{"formula": "P42/mnm CrO2(100) on I41/amd Mg2NF(001)", "xc": "ML-r²SCAN+rVV10", "remark": "this method failed a lab check", "work of separation [J/m²]": 1.6}